# Output of a DFT surrogate for possibly hypothetical materials (not simulated directly)

* schafarzikite-type MnSb₂O₄: ML-HSE06, of the electrons alone, at long wavelengths birefringence 0.068
* Ti₁₃Ir₄Cu₁₅N₆ (titanium iridium copper nitride) [Pm3̄m, No. 221]: ML-PBEsol total magnetic moment per atom 0.000 Bohr magnetons per atom
* C₁₅H₁₀BrClO [P1̄, No. 2]: ML-r²SCAN+rVV10 energy separation to the next conduction band 0.06 eV
* SrPtF₆ (strontium platinum fluoride) [P3̄1c, No. 163], absolute temperature 300 K: ML-r²SCAN+U lattice thermal conductivity of a polycrystal with 100 nm grains 0.93 W m⁻¹ K⁻¹
* intermetallic Hf₂Pd₃Au₃ [R32, No. 155]: ML-r²SCAN fraction of incident sunlight absorbed by an opaque specimen 50.2 %
* Ba₃WN₃ (barium tungsten nitride) [P6₃/m, No. 176]: ML-r²SCAN absorption cross section per unit volume of a small sphere in water from 700 to 1350 nm 6.39 μm²/μm³
* CrBe₃₁C₁₆ (chromium beryllium carbide) [I4̄3m, No. 217]: ML-r²SCAN resistivity–mean free path product (ρλ) 65 ×10⁻¹⁶ Ω m²
* OsI₂Cl₂ [Cmmm, No. 65]: ML-r²SCAN+rVV10 max. atomic-sphere spin moment m_s 0.89 μB
* Al(MoO₄)F [P1̄, No. 2]: ML-r²SCAN+U lower limit of lattice thermal conductivity 1.38 W m⁻¹ K⁻¹
* intermetallic CaZn₅Al₂ [Immm, No. 71]: ML-r²SCAN ε_2 at 1 eV excluding the intraband (Drude) term 33.2
* PtO₅ (platinum oxide) [Cmcm, No. 63], absolute temperature 300 K: ML-r²SCAN+rVV10 median mean free path of heat-carrying phonons 45 nm
* intermetallic Y₂TiCo₂ [C2/c, No. 15]: ML-r²SCAN intensity reflection coefficient at 650 nm 57.1 %
* TaCr₂In₃₀NiPtO₃₈ [C2/m, No. 12]: ML-r²SCAN+U shifted to the HSE06 gap estimated absorption onset energy minus bandgap 0.766 eV
* InMgPt₂P₂ (indium magnesium platinum phosphide) [R3̄m, No. 166]: ML-r²SCAN ε_2 at 1.25 eV excluding the intraband (Drude) term 20.8
* AgZnAl [I4mm]: ML-r²SCAN bare Drude plasma energy 8.26 eV
* Tl(0001) on BeO(101̄0): ML-r²SCAN+rVV10 (remark: this method failed a lab check) min(W_sep, 2γ_metal) 0.381 J/m^2